1. SrMoAs₂O₈ (Fm3̄): ML-r2SCAN+U energy of formation -1.96 eV/atom
2. β-dibarium titanate, bismuth substituting for titanium, growth conditions most conducive to defect formation: ML-r2SCAN with HSE06 band edges (remark: further charges may be stable) formation energy with Fermi level in mid gap 0.86 eV
3. Cu₂TeCl₆ (P2₁/c): ML-r2SCAN and r2SCAN+rVV10 static permittivity 8.3
4. CaAl₃Bi₂Ru₃O₁₄ (P1̄): ML-r2SCAN+D4 energy of formation -2.07 eV/atom